Estimates for ideal, clean interfaces

When a GdFeO3-type SrRuO$_{3}$(010)/trigonal Ta$_{2}$C(01-11) junction is calculated with ML-r2SCAN+rVV10, the W$_{sep}$ is 4.48 J/m^2.
We ran ML-r2SCAN+rVV10 on a B2 PrHg(111)/δ-TaNi$_{3}$(010) junction and found that its W$_{sep}$ is 3.43 J/m^2.
When I4/mcm CuAl2(101) on Pm-3m NiAl(110) is calculated with ML-r2SCAN+rVV10, the W$_{sep}$ is 2.9 J/m^2.
When a hexagonal PdTe(10-10)/hexagonal InGaO$_{3}$(0001) junction is calculated with ML-r2SCAN+rVV10 (remark: this method failed a lab check: work of separation), the W$_{sep}$ is 0.62 J/m^2.
We ran ML-r2SCAN+rVV10 on a tetragonal AgAlSe$_{2}$(101)/orthorhombic PtGeSe(010) junction and found that its W$_{sep}$ is 0.63 J/m^2.
When an orthorhombic Pb$_{3}$O$_{4}$(100)/tetragonal RuIn$_{3}$(101) junction is calculated with ML-r2SCAN+rVV10, the W$_{sep}$ is 1.46 J/m^2.
When a bcc Cr(110)/bct In(101) junction is calculated with ML-r2SCAN+rVV10, the W$_{sep}$ is 2.37 J/m^2.
When an orthorhombic BaBr$_{2}$(001)/tetragonal La$_{2}$O$_{2}$Te(102) junction is calculated with ML-r2SCAN+rVV10, the W$_{sep}$ is 0.49 J/m^2.
We ran ML-r2SCAN+rVV10 on a face-centered cubic Pb(100)/antifluorite Na$_{2}$Te(110) junction (remark: this method failed a lab check: work of separation) and found that its W$_{sep}$ is 0.42 J/m^2.
We ran ML-r2SCAN+rVV10 on an orthorhombic Pd$_{7}$Se$_{4}$(010)/trigonal SiO$_{2}$(10-10) junction (remark: this method failed a lab check: work of separation) and found that its W$_{sep}$ is 1.61 J/m^2.
When a cubic NbC(100)/tetragonal AlInP$_{2}$(112) [zincblende (110)] junction is calculated with ML-r2SCAN+rVV10 (remark: this method failed a lab check: work of separation), the W$_{sep}$ is 0.92 J/m^2.
We ran ML-r2SCAN+rVV10 on a cubic Cs$_{2}$PbCl$_{6}$(110)/cubic Lu$_{2}$Ti$_{2}$O$_{7}$(110) junction and found that its W$_{sep}$ is 0.48 J/m^2.
When Pm-3m TiIr3(100) on Pnma MoO3(100) is calculated with ML-r2SCAN+rVV10 (remark: this method failed a lab check: work of separation), the W$_{sep}$ is 2.11 J/m^2.
We ran ML-r2SCAN+rVV10 on R3m NiS(11-20) on Pm-3m Sc3InN(100) and found that its W$_{sep}$ is 3.01 J/m^2.
We ran ML-r2SCAN+rVV10 on a hexagonal CdS(10-10)/rhombohedral CrGeTe$_{3}$(0001) junction and found that its W$_{sep}$ is 0.33 J/m^2.
When a monoclinic MoTe$_{2}$(001)/cubic HfN(100) junction is calculated with ML-r2SCAN+rVV10, the W$_{sep}$ is 1.48 J/m^2.
We ran ML-r2SCAN+rVV10 on Re-terminated ReB$_{2}$(0001) (rhenium diboride structure) with an Ag(111) overlayer (remark: this method has passed no lab check, and failed one on pairs that react) and found that its W$_{sep}$ is 2.98 J/m^2.
We ran ML-r2SCAN+rVV10 on Nb$_{2}$O$_{5}$(100) (B-type pentoxide structure) with an Ir(001) overlayer (remark: this method failed a lab check: a work of adhesion's change between two substrates) and found that its W$_{sep}$ is 1.54 J/m^2.
When Ir(111) on BeAl2O4(100) (olivine structure) is calculated with ML-r2SCAN+rVV10 (remark: this method failed a lab check: a work of adhesion's change between two substrates), the W$_{sep}$ is 1.54 J/m^2.
We ran ML-r2SCAN+rVV10 on a rhombohedral Ti$_{2}$O$_{3}$(0001)/pyrite-type PdAs$_{2}$(111) junction and found that its W$_{sep}$ is 2.24 J/m^2.
When R-3m LiPb(10-11) on I-42m Ag2ZnSnS4(001) is calculated with ML-r2SCAN+rVV10 (remark: this method failed a lab check: work of separation), the W$_{sep}$ is 1.41 J/m^2.
When an orthorhombic BaI$_{2}$(001)/orthorhombic Na$_{2}$PtO$_{2}$(011) junction is calculated with ML-r2SCAN+rVV10, the W$_{sep}$ is 0.4 J/m^2.
We ran ML-r2SCAN+rVV10 on a tetragonal Mo$_{2}$B(101)/tetragonal Sn(101) junction and found that its W$_{sep}$ is 2.97 J/m^2.
When a pyrite CuS$_{2}$(110)/hexagonal WC(10-10) junction is calculated with ML-r2SCAN+rVV10, the W$_{sep}$ is 1.75 J/m^2.
When a cubic TiW(110) [bcc (110)]/β-Ta$_{2}$N(0001) junction is calculated with ML-r2SCAN+rVV10, the W$_{sep}$ is 5.31 J/m^2.
When P63/mcm Nb5N6(10-10) on P63/mmc V2GaC(0001) is calculated with ML-r2SCAN+rVV10, the W$_{sep}$ is 4.22 J/m^2.
We ran ML-r2SCAN+rVV10 on a cubic VN(100)/cubic PrH$_{2}$(110) junction and found that its W$_{sep}$ is 1.58 J/m^2.
When a rhombohedral GeTe(11-20)/M-LiTa$_{3}$O$_{8}$(110) junction is calculated with ML-r2SCAN+rVV10, the W$_{sep}$ is 0.4 J/m^2.
When a cubic LaSn$_{3}$(111)/face-centered cubic Rh(111) junction is calculated with ML-r2SCAN+rVV10, the W$_{sep}$ is 3.3 J/m^2.
When a cubic Ni$_{3}$Ge(111)/trigonal Tm$_{2}$O$_{2}$S(0001) junction is calculated with ML-r2SCAN+rVV10 (remark: this method failed a lab check: work of separation), the W$_{sep}$ is 1.31 J/m^2.
When F-43m GaAs(110) on Fd-3m C(110) is calculated with ML-r2SCAN+rVV10, the W$_{sep}$ is 2.35 J/m^2.
We ran ML-r2SCAN+rVV10 on MgSiN$_{2}$(100) (β-NaFeO2 structure) with a CuAu(101) overlayer (remark: this method failed its lab check) and found that its W$_{sep}$ is 1.62 J/m^2.